Properties predicted by machine learning (not calculations).

Ga2Fe2CuTeRu2 (Cmmm, #65) by ML-r2SCAN (remark: probably metallic, and in good metals electrons carry most of the heat) -> minimum lattice thermal conductivity 0.91 W/(m K)
Ca13V3 (Amm2) by ML-r2SCAN (remark: probably metallic, and in good metals electrons carry most of the heat) -> minimum lattice thermal conductivity 0.462 W/(m K)
CoBa4NO8 (Cmmm, #65) by ML-r²SCAN+U -> minimum lattice thermal conductivity 0.87 W/(m K)
Zr8Mn3Zn (Cmme) by ML-r2SCAN (remark: probably metallic, and in good metals electrons carry most of the heat) -> minimum lattice thermal conductivity 0.687 W/(m K)
ZnGa5Cu2 (I4/mmm, #139) by ML-r2SCAN (remark: probably metallic, and in good metals electrons carry most of the heat) -> minimum lattice thermal conductivity 0.675 W/(m K)
MoCsO2F3 (Imma, #74) by ML-r2SCAN -> minimum lattice thermal conductivity 0.487 W/(m K)
MgCrHf4In2 (P4/mmm) by ML-r2SCAN (remark: probably metallic, and in good metals electrons carry most of the heat) -> minimum lattice thermal conductivity 0.614 W/(m K)
CuTb5As3 (P63/mcm) by ML-r2SCAN (remark: probably metallic, and in good metals electrons carry most of the heat) -> minimum lattice thermal conductivity 0.559 W/(m K)
BiBaO2F (P2_1/m, #11) by ML-r2SCAN -> minimum lattice thermal conductivity 0.460 W/(m K)
SnTiPt2 (Pmmn, #59) by ML-r2SCAN (remark: probably metallic, and in good metals electrons carry most of the heat) -> minimum lattice thermal conductivity 0.581 W/(m K)
Ga8Cu3Hf2 (I-43d, #220) by ML-r2SCAN (remark: probably metallic, and in good metals electrons carry most of the heat) -> minimum lattice thermal conductivity 0.810 W/(m K)
MgNiAl4 (Cmcm) by ML-r2SCAN (remark: probably metallic, and in good metals electrons carry most of the heat) -> minimum lattice thermal conductivity 1.28 W/(m K)
InZn3Mg4 (R-3m, #166) by ML-r2SCAN (remark: probably metallic, and in good metals electrons carry most of the heat) -> minimum lattice thermal conductivity 0.642 W/(m K)
NaAlMo (P-31m) by ML-r2SCAN (remark: probably metallic, and in good metals electrons carry most of the heat) -> minimum lattice thermal conductivity 0.685 W/(m K)
AuSr2Ba2 (P4/mmm, #123) by ML-r2SCAN (remark: probably metallic, and in good metals electrons carry most of the heat) -> minimum lattice thermal conductivity 0.224 W/(m K)
CuAg4Pd (Pm-3m) by ML-r2SCAN (remark: probably metallic, and in good metals electrons carry most of the heat) -> minimum lattice thermal conductivity 0.671 W/(m K)